Cu2Mg(PO4)2 (C2) / ML-r2SCAN+U, with HSE06's ε∞ / low-frequency dielectric constant: 8
HfNi3B2 (P6/mmm), (11-20) face / ML-r2SCAN / work function: 4.5 eV
LaGaO3/K0.5Na0.5Ta0.75Nb0.25O3 on KTaO3(001) / an ML model of a dielectric-dependent hybrid+SOC (remark: this method failed a lab check) / VBM of LaGaO3 relative to K0.5Na0.5Ta0.75Nb0.25O3: 0.0 eV
In7AsP6 (Cmc21), Sn on In's site / an ML model of the study of a defect (r2SCAN+rVV10, against HSE06's band edges) (remark: further charges may be stable) / E_form (mid-gap Fermi level, growth conditions favoring the defect): -0.1 eV